Machine-learning estimates, not calculations

According to ML-r2SCAN+rVV10, orthorhombic FeAs<sub>2</sub>(010)/tetragonal AlInP<sub>2</sub>(112) [zincblende (110)] has a work of separation of 0.86 J/m².